Machine-learning estimates, not calculations

ML-HSE06 predicts that Cl on O's site next to Nb on Al's site in θ-Al2O3 has an energy released by the reaction Cl_O(+1) + Nb_Al(0) → Cl_O–Nb_Al(+1) of 0.46 eV.